Surrogate-model predictions for materials that may not exist (not simulated directly).

[ML-r2SCAN] CrAu2 (Cmcm), (010) surface: WF = 4.8 eV
[ML-r²SCAN+rVV10 with HSE06 band edges] P4/nmm TaMoN(001) on Cc Ga2S3(010) (remark: this method failed a lab check): electron injection barrier = 1.2 eV
[ML-r²SCAN+rVV10] Si₀.₆₃Na₀.₂₁Ba₀.₁₆Ox glass (remark: a learned potential made the glass): density (d) = 3.0 g/cm^3
[ML-r²SCAN+U+rVV10] Br₈K₃Li₃Mn (#166): CBM effective mass = 1.0 m_0
[ML-r2SCAN] InN₄TaZr (#2), neutral In vacancy defect, In-rich conditions: formation energy E_f = 4.0 eV
[ML-r²SCANh] AsBaF₇ (#12) (remark: without LO-TO splitting): maximum zone-center phonon frequency (no LO-TO splitting) = 723 cm^-1
[ML-HSE06] FeNb₃S₁₀ (#6): predicted Eg = 0.0 eV
[ML-r2SCAN] Co₂NTa (#63): bulk modulus = 263 GPa